At the ML-HSE06 level, substitutional phosphorus on the selenium site in monoclinic InAgTeSe (space group Cc, #9) (remark: further charges may be stable) shows a transition level above valence band (0/-1) of 0.21 eV. At the ML-HSE06 level, hexagonal WCa3Rb2S2F10 (space group P6_3/mmc, #194) shows a predicted band gap of 3.04 eV. According to ML-r2SCAN+rVV10, Sn13.6Lu13W6.7O66.7 glass (remark: a learned potential made the glass) has a formation energy of -2.57 eV/atom. According to ML-r2SCAN, rhombohedral AlGeH3CO3 (space group R-3, #148) (remark: without LO-TO splitting) has a top optical phonon of 3117 cm⁻¹. At the ML-r2SCAN+rVV10 with HSE06 band edges level, the cubic antiperovskite K3OI(100)/cubic ZnS(110) heterojunction shows a valence offset (film less substrate) of 1.29 eV. At the ML-r2SCAN+rVV10 level, a neutral tellurium-site vacancy in rhombohedral Y2AsTe (space group R-3m, #166) (Te-rich) shows a defect formation energy of 4.16 eV. According to ML-HSE06, Li on Sr's site in BaSrSn2Se3S (space group P21) (remark: further charges may be stable) has a transition level above valence band (0/-1) of 0.09 eV. According to ML-HSE06, substitutional chlorine on the sulfur site in tetragonal Mg5SeS4 (space group I4/mmm, #139) (remark: further charges may be stable) has a transition level above valence band (+1/0) of 3.50 eV. At the ML-r2SCAN level, monoclinic IrPtSrKO6 (space group P2_1/m, #11) shows an energy of formation of -1.42 eV per atom. According to ML-r2SCAN, Al18.6Si10.2Ti9.1O53.4N8.7 glass (remark: a learned potential made the glass) has a predicted gap with tail states of 2.45 eV. At the ML-r2SCAN level, orthorhombic SnCaO3 (space group Cmcm, #63) (remark: without LO-TO splitting) shows a top optical phonon of 680 cm⁻¹. According to ML-r2SCAN+rVV10, cubic Hg8Te7Se (space group F-43m, #216) has a mean linear thermal expansion at 300 K of 4.9 ppm/K. At the ML-r2SCAN+rVV10 with HSE06 band edges level, the monoclinic Al2Ge2O7(100)/4H SiC(11-20) heterojunction shows a valence offset (film less substrate) of -2.33 eV. At the ML-HSE06 level, substitutional tantalum on the hafnium site in rhombohedral HfS2 (space group R-3m, #166) (remark: further charges may be stable) shows a transition level above valence band (+1/0) of 1.32 eV. According to ML-HSE06, orthorhombic SnInLiAs2S (space group Pca2_1, #29) has a predicted band gap of 1.26 eV. According to ML-HSE06, on the structure from r2SCAN+U, orthorhombic Sc2Ba6Te3O18 (space group Immm, #71) has an electronic permittivity of 3.82.